Estimated by a model fitted to DFT

When La on Hf's site next to Sn on Hf's site in HfO2 (Pca21) is calculated with ML-hybrid DFT (HSE06), the association energy (energy cost of separating the pair) for ($\mathrm{La_{Hf}}$–$\mathrm{Sn_{Hf}}$)$^{2+}$ formed from $\mathrm{La_{Hf}}^{2+}$ + $\mathrm{Sn_{Hf}}^{0}$ is 0.27 eV.